## tetragonal Li2MgTiO4 [I-4m2]
ML-hybrid DFT (HSE06) results
predicted electronic band gap: 3.6 eV

## triclinic Zn15Sb5H4Br5Cl6 [P-1]
ML-hybrid DFT (HSE06) results
predicted electronic band gap: 2.4 eV

## monoclinic CaCO3·3H2O [P21/c]
ML-hybrid DFT (HSE06) results
predicted electronic band gap: 6.9 eV

## monoclinic Ca2OsIS6 [C2/m]
ML-hybrid DFT (HSE06) results
predicted electronic band gap: 0.5 eV

## U3Pt3Ge4 [P4/mmm]
ML-hybrid DFT (HSE06) results
predicted electronic band gap: 0.0 eV

## monoclinic SrSn(AsSe4)2 [C2/c]
ML-hybrid DFT (HSE06) results
predicted electronic band gap: 1.3 eV

## tetragonal Rb2SrBr4 [I4/mmm]
ML-hybrid DFT (HSE06) results
predicted electronic band gap: 5.2 eV

## tetragonal Th2MgGeAs2N2 [P-4m2]
ML-hybrid DFT (HSE06) results
predicted electronic band gap: 0.4 eV

## CaAlAsO [P63mc]
ML-G0W0 with spin-orbit coupling results
predicted electronic band gap: 3.3 eV

## orthorhombic Sc3Si5PdAu6 [Cmmm]
ML-hybrid DFT (HSE06) results
predicted electronic band gap: 0.0 eV

## rhombohedral Sr6Ca2As2Te5 [R-3m]
ML-hybrid DFT (HSE06) results
predicted electronic band gap: 2.0 eV

## tetragonal La2SiO4(CO3) [I41cd]
ML-GW (G0W0 from r²SCAN) results
predicted electronic band gap: 7.6 eV

## Ba2TaNbRe2O14 [Pm]
ML-hybrid DFT (HSE06) results
predicted electronic band gap: 3.9 eV

## SnSi6C7 [P63]
ML-evGW0 results
predicted electronic band gap: 3.4 eV

## monoclinic Na2Sn5Ge3O11 [Cm]
ML-hybrid DFT (HSE06) results
predicted electronic band gap: 2.3 eV

## rhombohedral LaYSb2O6 [R3m]
ML-DD-RSH-CAM with spin-orbit coupling results
predicted electronic band gap: 5.0 eV